Machine-learning estimates, not calculations

According to estimated HSE06, the Ge_Ga-Zn_Ga pair in β-Ga2O3 (remark: shallow levels aren't counted) has a ε(+1/0) − E_V of 0.61 eV. At the ML-HSE06 level, a complex of titanium at a gallium site and an iron atom at an interstitial site in wurtzite GaN (space group P63mc) shows a binding energy (positive if they attract) (Ti_Ga(+1) + Fe_i(+2) → Ti_Ga–Fe_i(+3)) of -0.84 eV. According to ML-estimated HSE06, a complex of a Li_Hf substitution and the oxygen vacancy in monoclinic HfO2 (space group P21/c) has a neutral-state association energy of 6.77 eV. According to estimated HSE06, Pt on Si's site next to S on Si's site in 4H-SiC has a fixed-charge binding energy for Pt_Si(-1) + S_Si(+1) → Pt_Si–S_Si(0) of 1.49 eV.